# Approximate values from a learned model for known or invented materials (not first-principles results)

Formula & Space group & Theory & Result \\
\hline
Au5IrMg6 & Cmmm & ML-DFT (r2SCAN) & lowest free-carrier plasma energy 6.4 eV \\
CoFe3Zn2Ba2F16 & P1 & ML-r²SCAN+U & stiffness coefficient c44 27 GPa \\
V2NiBa3O9 & P-3m1 & ML-DFT (r2SCAN) & magnetic moment 0.00 μ_B/atom \\
Al8Si3C9 & R-3 & ML-DFT (r2SCAN) & electron polaron effective mass 0.5 mₑ \\